ML estimates for real and hypothetical materials (not simulated directly):

a-SiO2/a-HfO2 (oxide layer: 75% Ti + 25% Ac) was studied in ML-DFT-r2SCAN (remark: a learned potential made the glass; this method failed a lab check; the HfO2 is largely crystalline), where its threshold shift equals -0.24 V. Within ML-DFT-r2SCAN, a-SiO2/a-HfO2 (oxide layer: 50% La + 50% Mo) (remark: a learned potential made the glass; this method failed a lab check; the HfO2 is largely crystalline) is found to have a threshold shift of -0.44 V. Within ML-DFT-r2SCAN, amorphous SiO2/HfO2 with an oxide layer of Tb, at 10.9×10¹⁴ cations/cm² (remark: a learned potential made the glass; this method failed a lab check; the HfO2 is largely crystalline) is found to have a threshold shift of -0.41 V. Within ML-DFT-r2SCAN, a-SiO2/a-HfO2 (oxide layer: 75% Lu + 25% Rb) (remark: a learned potential made the glass; this method failed a lab check; the HfO2 is largely crystalline) is found to have a threshold shift of -0.68 V. Within ML-DFT-r2SCAN, amorphous SiO2/HfO2 with an oxide layer of 75% Ti and 25% Nb (remark: a learned potential made the glass; this method failed a lab check; the HfO2 is largely crystalline) is found to have a threshold shift of -0.12 V. a-SiO2/a-HfO2 (oxide layer: 50% Ba + 50% La) was studied in ML-DFT-r2SCAN (remark: a learned potential made the glass; this method failed a lab check; the HfO2 is largely crystalline), where its threshold shift equals -1.06 V. Within ML-DFT-r2SCAN, a-SiO2/a-HfO2 (oxide layer: 75% Sc + 25% Sn) (remark: a learned potential made the glass; this method failed a lab check; the HfO2 is largely crystalline) is found to have a threshold shift of -0.15 V. a-SiO2/a-HfO2 (oxide layer: 75% Cs + 25% Tm) was studied in ML-DFT-r2SCAN (remark: a learned potential made the glass; this method failed a lab check; the HfO2 is largely crystalline), where its threshold shift equals -1.75 V.